Machine-learning estimates, not calculations

* ferroelectric orthorhombic hafnium oxide, H interstitial defect paired with a W substitutional on Hf (H<sub>i</sub>–W<sub>Hf</sub>): ML-estimated HSE06 (remark: shallow levels aren't counted) (5−/4−) thermodynamic transition level below the conduction band edge 0.58 eV